1. amorphous 47.1Sc2O3-21Lu2O3-20.2ZrO2-11.8SiO2 (mol%): ML-DFT-r2SCAN (remark: a learned potential made the glass) dielectric constant κ (static) 17.9
2. amorphous Hf67Al25Zr8 oxynitride with 22% N: ML-DFT-r2SCAN (remark: a learned potential made the glass) dielectric constant κ (static) 19.4
3. non-crystalline Se-Ta-Te (24 at.% Ta and 14 at.% Te, balance Se): ML-DFT-r2SCAN (remark: a learned potential made the glass) dielectric constant κ (static) 17.5
4. non-crystalline SiYTeON (25.7 at.% Si, 10.2 at.% Y, 4.9 at.% Te, 24.3 at.% O and 34.9 at.% N): ML-DFT-r2SCAN (remark: a learned potential made the glass) dielectric constant κ (static) 12.2
5. non-crystalline strontium indium gallium oxide (Sr$_{0.61}$In$_{0.25}$Ga$_{0.14}$O$_{1.195}$): ML-DFT-r2SCAN (remark: a learned potential made the glass) dielectric constant κ (static) 13.6
6. non-crystalline yttrium titanium oxide (Y$_{0.93}$Ti$_{0.07}$O$_{1.535}$): ML-DFT-r2SCAN (remark: a learned potential made the glass) dielectric constant κ (static) 18.8
7. non-crystalline tantalum aluminum niobium oxide (Ta$_{0.52}$Al$_{0.32}$Nb$_{0.16}$O$_{2.18}$): ML-DFT-r2SCAN (remark: a learned potential made the glass) dielectric constant κ (static) 14.5
8. non-crystalline PZrON (25.2 at.% P, 8.4 at.% Zr, 39.1 at.% O and 27.2 at.% N): ML-DFT-r2SCAN (remark: a learned potential made the glass) dielectric constant κ (static) 9.6